| crystal | theory | remark | unrelaxed work of separation [J/m²] |
|---|---|---|---|
| largely disordered HfRu gate electrode on zirconia | ML-r2SCAN meta-GGA | a learned potential made the glass | 4.33 |